Ag₂Sb₂S₅ (space group P1̄) was studied in ML-HSE06 hybrid DFT, where its predicted VBM–CBM gap equals 1.21 eV. The (112) face of RbAgN₂O₆ (space group P2₁/c) (from the bulk band edges) was studied in ML-HSE06 hybrid DFT, where its E_vac − E_VBM equals 7.42 eV. Sr6CuAu (space group Cmmm) was studied in ML-r2SCAN meta-GGA, where its predicted VBM–CBM gap equals 0.00 eV. Within ML-r2SCAN meta-GGA, the Mn-Ni-Ir compound Mn₂Ni₃Ir₃ (space group Pmmm) is found to have a modulus of rigidity (G) of 120 GPa. a-SiAsSb (atomic ratio Si:As:Sb = 80:11:9) was studied in ML-r2SCAN+rVV10 (remark: a learned potential made the glass), where its E_form equals 0.17 eV/atom. Within ML-r2SCAN meta-GGA, In2GaPt6 (space group I-4m2) is found to have a Drude plasma energy ħΩ_p of 4.17 eV. Within ML-r2SCAN meta-GGA, SiTeS (space group P2₁/c) is found to have a high-frequency dielectric constant ε∞ (r2SCAN) of 5.52. Within ML-r2SCAN meta-GGA, SbAsRu₂O₆ (space group Pm) is found to have a predicted VBM–CBM gap of 0.00 eV. Within ML-r2SCAN+rVV10, a-InSnSe (atomic ratio In:Sn:Se = 15:10:75) (remark: a learned potential made the glass) is found to have a density ρ of 5.03 g/cc. Within ML-r2SCAN on a learned potential's paths, O vacancy diffusion in scandium thallium oxide Sc₁₀Tl₄O₃ (space group I4/mmm) (path: the easiest) is found to have an activation energy for migration of 2.73 eV. Within ML-r2SCAN meta-GGA, a-Al–La–O–N (28.4 at.% Al, 13.4 at.% La, 49.5 at.% O and 8.7 at.% N) (remark: a learned potential made the glass) is found to have a static relative permittivity of 14.7. Within ML-r2SCAN meta-GGA, the Pd-Mn-In compound Pd₆MnIn (space group P6̄m2) is found to have a K0 of 160 GPa. the ML BiOBr/Au(110) interface was studied in ML-r2SCAN+rVV10, where its unrelaxed work of adhesion equals 0.45 J/m2. amorphous S0.63Sn0.34Ag0.03 was studied in ML-r2SCAN+rVV10 (remark: a learned potential made the glass), where its Young's modulus equals 31.7 GPa. ordered Sr₀.₂Ca₀.₈H₂ (space group Pc) was studied in ML-r2SCAN meta-GGA, where its predicted VBM–CBM gap equals 3.17 eV. GeNb₃Mg₆ (space group P6₃/mcm) was studied in ML-HSE06 hybrid DFT, where its predicted VBM–CBM gap equals 0.00 eV.